Estimates from a network trained on simulations

Calculations on Sn6Ta6Sr (#191) with ML-r2SCAN meta-GGA yield an interband ε2 (2 eV) of 17.6.
Calculations on Ga3Rh4ZrLa2 (#115) with ML-r2SCAN meta-GGA yield an interband ε2 (2 eV) of 18.1.
Calculations on Pt3In2Sb (Cmcm) with ML-r2SCAN meta-GGA yield an interband ε2 (2 eV) of 12.7.
With ML-r2SCAN+rVV10, we obtain for Nb3Sn4As2Ir2Se11 (#12) an interband ε2 (2 eV) of 13.6.
With ML-r2SCAN meta-GGA, we obtain for Zn3Cu4Pd2 (#12) an interband ε2 (2 eV) of 7.9.
Calculations on Al4Cu2LaSi (#129) with ML-r2SCAN meta-GGA yield an interband ε2 (2 eV) of 21.7.
Calculations on Ga4Au2Zn (#12) with ML-r2SCAN meta-GGA yield an interband ε2 (2 eV) of 25.7.
With ML-r2SCAN meta-GGA, we obtain for IrNiFeNb (#47) an interband ε2 (2 eV) of 46.9.
Calculations on Cu4CaSr (#71) with ML-r2SCAN meta-GGA yield an interband ε2 (2 eV) of 11.6.
Calculations on Ca3GaAs2N (Immm) with ML-r2SCAN meta-GGA yield an interband ε2 (2 eV) of 2.83.
Calculations on RhPd2AgZnLa2 (#129) with ML-r2SCAN meta-GGA yield an interband ε2 (2 eV) of 18.0.
Calculations on Mg3IB24 (#65) with ML-r2SCAN meta-GGA yield an interband ε2 (2 eV) of 1.13.
Calculations on Ag3Ca (#62) with ML-r2SCAN meta-GGA yield an interband ε2 (2 eV) of 7.4.
With ML-r2SCAN+rVV10, we obtain for ZnCoRaP (#129) an interband ε2 (2 eV) of 9.2.
With ML-r2SCAN meta-GGA, we obtain for Pd3AgS4 (#223) an interband ε2 (2 eV) of 17.0.
Calculations on CuMgSm (#189) with ML-r2SCAN meta-GGA yield an interband ε2 (2 eV) of 17.1.